Machine-learning estimates for materials that may not exist (not first-principles results):

| Compound | Symmetry | Method | G-modulus [GPa] |
|---|---|---|---|
| BaSrBeWO6 | F-43m | ML-DFT (r2SCAN) | 85 |